Machine-learning estimates, not calculations

* Na(110) on LaOCl(001) (matlockite structure): surrogate r²SCAN+rVV10 (remark: this method failed a lab check: a work of adhesion's change between two substrates) work of separation 0.3 J/m²